# Surrogate-model predictions (not calculations)

ML-r2SCAN+rVV10 run on AuPd3InAl6Hf in C2 finished: ωp = 4.1 eV
ML-r2SCAN run on SrH2SeO2F4 in Pmn2_1 finished: static dielectric constant = 8
ML-r2SCAN+rVV10 with HSE06 band edges run on SrCaSi (100) (Pnma)/CaO (100) (Fm-3m) interface finished: hole barrier from SrCaSi into CaO = 3.5 eV
ML-r2SCAN+U+rVV10 run on SnScCsBr6 in C2 finished: ΔEf = -1.6 eV per atom